Estimates from a network trained on simulations

When P and Cr on each other's sites in CaCrNiP2 in I-4m2, no. 119 (charge: 0) is calculated with ML-r2SCAN+rVV10, the site-exchange energy for two neighboring atoms is 2.9 eV.
When P and Rb on each other's sites in Rb2PO3 in C2/m (charge: 0) is calculated with ML-r2SCAN, the site-exchange energy for two neighboring atoms is 5.6 eV.
We ran ML-r2SCAN on V and La on each other's sites in La11V6IrAu in I4mm, no. 107 (charge: 0) and found that its site-exchange energy for two neighboring atoms is 1.6 eV.
When Zn and Si on each other's sites in Mg32ZnSi16Sn in P-1, no. 2 (charge: 0) is calculated with ML-r2SCAN, the site-exchange energy for two neighboring atoms is 0.1 eV.
When As and Ba on each other's sites in Ba8AsN4 in C2/m, no. 12 (charge: 0) is calculated with ML-r2SCAN, the site-exchange energy for two neighboring atoms is 4.0 eV.
When Au and O on each other's sites in Na5AuO3 in C2/m, no. 12 (charge: 0) is calculated with ML-r2SCAN, the site-exchange energy for two neighboring atoms is 3.7 eV.
We ran ML-r2SCAN on Mg and W on each other's sites in Mg2WO5 in Pnma, no. 62 (charge: 0) and found that its site-exchange energy for two neighboring atoms is 3.3 eV.
We ran ML-r2SCAN+rVV10 on Bi and Mn on each other's sites in trigonal manganese bismuth selenide (charge: 0) and found that its site-exchange energy for two neighboring atoms is 0.4 eV.
When Al and Sc on each other's sites in scandium orthoaluminate in Pnma, no. 62 (charge: 0) is calculated with ML-r2SCAN, the site-exchange energy for two neighboring atoms is 2.3 eV.
We ran ML-r2SCAN on V and Li on each other's sites in LiTiVSe4 in Cm, no. 8 (charge: 0) and found that its site-exchange energy for two neighboring atoms is 0.6 eV.
When B and Fe on each other's sites in Fe20AlB14 in Fm-3m (charge: 0) is calculated with ML-r2SCAN, the site-exchange energy for two neighboring atoms is 2.9 eV.
We ran ML-r2SCAN on Fe and Ge on each other's sites in SrFe2Ge2 in I4/mmm, no. 139 (charge: 0) and found that its site-exchange energy for two neighboring atoms is 2.3 eV.
We ran ML-r2SCAN on Ni and Si on each other's sites in SmNiSi in Pnma, no. 62 (charge: 0) and found that its site-exchange energy for two neighboring atoms is 1.5 eV.
We ran ML-r2SCAN on Ge and Zn on each other's sites in ZnGe3 in P-4m2, no. 115 (charge: 0) and found that its site-exchange energy for two neighboring atoms is 0.7 eV.
When Sn and V on each other's sites in V3Sn in Pm-3n, no. 223 (charge: 0) is calculated with ML-r2SCAN, the site-exchange energy for two neighboring atoms is 1.7 eV.
When In and Pd on each other's sites in Hf6PdIn3 in P2_1/m, no. 11 (charge: 0) is calculated with ML-r2SCAN, the site-exchange energy for two neighboring atoms is 0.4 eV.
We ran ML-r2SCAN on Sc and Nb on each other's sites in Sc6Nb2Pb2O17 in Cmcm, no. 63 (charge: 0) and found that its site-exchange energy for two neighboring atoms is 0.2 eV.
We ran ML-r2SCAN on Rh and Cu on each other's sites in CuRh2O4 in Fd-3m (charge: 0) and found that its site-exchange energy for two neighboring atoms is 1.1 eV.
When B and Pd on each other's sites in Pd2B in Pnma, no. 62 (charge: 0) is calculated with ML-r2SCAN, the site-exchange energy for two neighboring atoms is 4.5 eV.
When Pd and Sn on each other's sites in SnPdGe in P-62m (charge: 0) is calculated with ML-r2SCAN, the site-exchange energy for two neighboring atoms is 1.0 eV.
When S and Ag on each other's sites in BaAg2S2 in I4/mmm, no. 139 (charge: 0) is calculated with ML-r2SCAN, the site-exchange energy for two neighboring atoms is 3.0 eV.
When Pt and Hf on each other's sites in Hf3Tc2Pt in P4/mmm, no. 123 (charge: 0) is calculated with ML-r2SCAN, the site-exchange energy for two neighboring atoms is 3.2 eV.
When Ba and O on each other's sites in Ba8Au2O in C2/m (charge: 0) is calculated with ML-r2SCAN, the site-exchange energy for two neighboring atoms is 3.3 eV.
When Al and Sn on each other's sites in Ba2Al2SnSb in I4_1md, no. 109 (charge: 0) is calculated with ML-r2SCAN, the site-exchange energy for two neighboring atoms is 0.1 eV.
We ran ML-r2SCAN on Fe and Pd on each other's sites in Mn3Fe29B14P9Pd7 in R3m, no. 160 (charge: 0) and found that its site-exchange energy for two neighboring atoms is 0.1 eV.
When Ru and Zn on each other's sites in Zn5Os2Ru3F30 in P-1, no. 2 (charge: 0) is calculated with ML-r2SCAN, the site-exchange energy for two neighboring atoms is 1.2 eV.
We ran ML-r2SCAN on Pa and Ca on each other's sites in CaY2Pa4Te2O18 in I-42d, no. 122 (charge: 0) and found that its site-exchange energy for two neighboring atoms is 0.7 eV.
We ran ML-r2SCAN on Zn and Ni on each other's sites in MgNi4Zn in F-43m, no. 216 (charge: 0) and found that its site-exchange energy for two neighboring atoms is 0.4 eV.
When Bi and Al on each other's sites in Al4Bi2As4O15 in Pmm2, no. 25 (charge: 0) is calculated with ML-r2SCAN, the site-exchange energy for two neighboring atoms is 2.0 eV.
When Pt and Te on each other's sites in Pt3Te2 in Cmcm, no. 63 (charge: 0) is calculated with ML-r2SCAN, the site-exchange energy for two neighboring atoms is 2.2 eV.
We ran ML-r2SCAN on H and Br on each other's sites in C8H12Br2O in P-1, no. 2 (charge: 0) and found that its site-exchange energy for two neighboring atoms is 1.5 eV.
We ran ML-r2SCAN on Ga and Sc on each other's sites in Rh2ScGa in Fm-3m (charge: 0) and found that its site-exchange energy for two neighboring atoms is 1.7 eV.